- amorphous S87Ta13 oxynitride with 40% N: an ML model of a learned potential mass density (ρ) 3.76 g/cc
- PdGa/GaSb (001): ML-r2SCAN with HSE06 band edges (remark: this method failed a lab check) n-SBH 0.40 eV
- Ca3Lu4O9 (space group #35), (010) surface plane: ML-DFT (r2SCAN) ionization potential (IP) 5.33 eV
- LaNi3/Si (111), with Sn segregation: ML-DFT (r2SCAN) interfacial energy σ -0.87 J/m²
- amorphous SiO2–HfO2 dielectric stack incorporating a layer of U–B–O with cation fractions of 75% U and 25% B: ML-DFT (r2SCAN) (remark: a learned potential made the glass; this method failed a lab check; the HfO2 is largely crystalline) ΔV_th -0.277 V
- Zr15SnO32 (space group P1): ML-DFT (r2SCAN) CBM effective mass 3.7 m₀
- ScIr2Ga2 (space group #127): ML-DFT (r2SCAN) ħω_p 4.64 eV
- HfGeTe4 (space group #36): ML-r2SCAN+rVV10 CBM effective mass 0.41 m₀
- ordered Ga0.75Al0.25N (space group #121): ML-DFT (r2SCAN) bulk modulus B 201 GPa
- Sm7HoAg8Te14S2 (space group #24): ML-r2SCAN+rVV10 (remark: without LO-TO splitting) ω_max(Γ) 237 cm^-1
- Pu5S6 (space group #12): ML-DFT (r2SCAN) E_f -2.15 eV per atom
- W18.7Hf8.4O72.9 glass: ML-r2SCAN with HSE06's shift (remark: a learned potential made the glass; this method failed a lab check) estimated optical band gap (Tauc) 4.15 eV
- crystalline HfTaC2 on amorphous Al2O3 with 7 O/nm² between them: ML-DFT (r2SCAN) (remark: a learned potential made the glass; this method failed a lab check) Φ_m,eff 4.13 eV
- La3Ru3Zn8 (space group Immm): ML-DFT (r2SCAN) ħω_p 3.11 eV
- TiN2O2F6 (space group #164): ML-r2SCAN+rVV10 modulus of rigidity (G) 11.2 GPa
- monolayer arsenene on Pb(111): ML-r2SCAN+rVV10 unrelaxed separation energy per unit area 0.41 J/m²
- Sr8Cu2Ga (space group #12), (201) surface plane: ML-RPBE nitrogen adsorption energy calculated with the RPBE functional -0.86 eV
- CsAgS (space group #129), (103) surface plane: an ML model of the study of adsorption in HSE06 (starting from r2SCAN+rVV10's structures) HSE06 adsorption energy of CO -0.33 eV
- Hf3O3N2 (space group #156): ML-hybrid DFT (HSE06) electronic contribution to the dielectric constant 4.97
- NiTcO3 (space group #148): ML-r2SCAN+U CBM effective mass 6.2 m₀
- PbCrSbO6 (space group #163): ML-r2SCAN+U effective hole mass 6.3 m₀
- junction between β-(Al0.375Ga0.625)2O3 and β-Al0.75In0.25GaO3, strained to β-Al1.5In0.5O3 (−201): an ML model of a dielectric-dependent hybrid with spin–orbit coupling (remark: this method failed a lab check) CBO (second layer − the first layer) -0.03 eV
- glassy cobalt-hafnium-nickel-copper (40 at.% Co, 31 at.% Hf, 17 at.% Ni and 12 at.% Cu): ML-DFT (r2SCAN) (remark: a learned potential made the glass) formation energy relative to the pure elements -0.13 eV per atom
- Ba2La2Se5 (space group Pnma), at 300 K: ML-DFT (r2SCAN) isotope-pure lattice thermal conductivity (LTC) 1.07 W/(m K)
- CrMo2Al8 (space group C2/m): ML-DFT (r2SCAN) ħω_p 1.49 eV
- amorphous Pb46Ba32Al22 oxide: ML-r2SCAN+rVV10 (remark: a learned potential made the glass) formation energy relative to the pure elements -2.24 eV per atom
- W (110) deposited on Li2O (110): ML-r2SCAN+rVV10 with HSE06 band edges n-SBH 2.87 eV
- Al19.1Si15.5Ti3.2Sc2O42.1N18 glass: ML-hybrid DFT (HSE06) (remark: a learned potential made the glass) estimated E_g (with band tails) 3.49 eV
- Sc2SiBSe (space group #187): ML-DFT (r2SCAN) bulk modulus B 115 GPa
- Ti6Ni5Pb4O25 (space group #63): ML-r2SCAN+U and HSE06 electronic contribution to the dielectric constant 5.39
- ruthenium monosilicide (space group #62): ML-DFT (r2SCAN) estimated bandgap energy 0.00 eV
- RhMg6Al5 (space group #65): ML-DFT (r2SCAN) ħω_p 5.87 eV